| Formula | Symmetry | Case | Method | Remark | Result |
|---|---|---|---|---|---|
| Nb4NiP | P4/mcc, tetragonal | - | ML-r2SCAN | - | ΔEf -0.52 eV/atom |
| ZnH2 | Fm-3m | (111) surface | ML-r²SCAN+U+rVV10 | - | ionisation energy 6.00 eV |
| Lu4Zr3InN6 | I4/m, tetragonal | (310) facet | ML-r2SCAN | - | electron work function 2.77 eV |
| amorphous Ga0.55Al0.45OxNy (N/(N+O) = 0.54) | - | - | ML-r²SCAN+rVV10 | a learned potential made the glass | formation energy -1.63 eV/atom |
| Zr3N4 | C2/m, monoclinic | - | ML-r2SCAN | - | static dielectric constant 55.2 |
| SrAu2Cl8 | I422 | - | ML-r²SCAN+rVV10 | - | ΔEf -1.13 eV/atom |
| CsBr3Se2 | C2, monoclinic | - | ML-HSE06 | - | predicted E_gap 2.40 eV |
| Fe2GeS5 | P2/m, monoclinic | (11-1) facet | ML-r2SCAN | - | ionisation energy 5.83 eV |